Surrogate-model predictions

- polar orthorhombic hafnium oxide [Pca2_1, #29], P incorporated on the Hf sublattice complexed with Nb incorporated on the Hf sublattice (PHf–NbHf): surrogate HSE (remark: shallow levels aren't counted) charge-state transition level (1+/2+) referenced to the VBM 3.93 eV
- 4H-silicon carbide [P6_3mc, #186], Se incorporated on the C sublattice complexed with P incorporated on the Si sublattice (SeC–PSi): ML-predicted HSE (remark: shallow levels aren't counted) charge-state transition level (1−/0) referenced to the VBM 3.13 eV
- gallium nitride, Ga self-interstitial complexed with the Ga self-interstitial (Ga_i–Ga_i): ML-predicted HSE (remark: shallow levels aren't counted) charge-state transition level (4+/5+) referenced to the VBM 0.84 eV
- baddeleyite (zirconia), interstitial Na atom complexed with an interstitial K atom (Na_i–K_i): ML-estimated HSE (remark: shallow levels aren't counted) charge-state transition level (0/2+) referenced to the VBM 4.84 eV
- hexagonal germanium dioxide, interstitial Cl atom complexed with Ca incorporated on the Ge sublattice (Cl_i–Ca_Ge): ML-HSE (remark: shallow levels aren't counted) charge-state transition level (1−/0) referenced to the VBM 1.93 eV
- wurtzite AlN [P63mc], Re on Al's site next to Ta on Al's site: surrogate HSE (remark: shallow levels aren't counted) charge-state transition level (2+/3+) referenced to the VBM 2.04 eV
- theta-alumina, La incorporated on the Al sublattice complexed with Ga incorporated on the Al sublattice (LaAl–GaAl): ML-HSE (remark: shallow levels aren't counted) charge-state transition level (1+/2+) referenced to the VBM 0.17 eV
- HfZrO4 [Pc], B on Zr's site next to Cd on Zr's site, an ordered alloy: surrogate HSE (remark: shallow levels aren't counted) charge-state transition level (1+/2+) referenced to the VBM 0.3 eV